Surrogate-model predictions

Task: estimate the ML-predicted r2SCAN+rVV10 result for Pnma LaFeO3(100) on Pnma CaTiO3(001).
Answer: work of separation 2.79 J/m^2

Q: What does ML-predicted r2SCAN+rVV10 give for BaF2(111)/MgPSe3(0001)?
A: The work of separation is 0.24 J/m^2.

Task: estimate the ML-predicted r2SCAN+rVV10 result for the interface between W(110) and Ru-terminated caesium chloride-type RuSi(111) (remark: this method has passed no lab check, and failed one on pairs that react).
Answer: work of separation 4.63 J/m^2

Task: estimate the ML-predicted r2SCAN+rVV10 result for Mo(100)/GdSb(100).
Answer: work of separation 3.45 J/m^2

Q: What does ML-predicted r2SCAN+rVV10 give for Pm-3m Ba3SnO(110) on Pnma SrRuO3(010)?
A: The work of separation is 1.8 J/m^2.

Q: What does ML-predicted r2SCAN+rVV10 give for FePt(101)/CaF2(110) (remark: this method failed a lab check: work of separation)?
A: The work of separation is 0.64 J/m^2.

Q: What does ML-predicted r2SCAN+rVV10 give for hexagonal NbN(10-10)/Pt(111)?
A: The work of separation is 2.38 J/m^2.

Task: estimate the ML-predicted r2SCAN+rVV10 result for RuIn3(101)/SiO2(100) [P41212].
Answer: work of separation 2.46 J/m^2